# Neural-network predictions (not calculations)

According to ML-r²SCAN, Sr<sub>2</sub>Ca(PO<sub>4</sub>)<sub>2</sub> (space group R-3m, rhombohedral) (at a temperature of 300 K) has an isotopically pure κ<sub>ph</sub> of 1.72 W m-1 K-1.
According to ML-r2SCAN with HSE06 band edges, a VGe<sub>2</sub>/BP(110) Schottky junction (remark: this method failed a lab check) has a barrier height Φ<sub>Bn</sub> of 1.32 eV.
At the ML-r²SCAN level, the (10-2) surface of TbPaO4 (space group P21/c) shows a surface energy of 0.94 J/m2.
According to ML-HSE06, a substitutional Dy impurity at the Ca site in CaMg(CO<sub>3</sub>)<sub>2</sub> (space group R-3, rhombohedral) (remark: further charges may be stable; 4f levels left out) has a charge-state transition level (0/-) referenced to the VBM of 5.80 eV.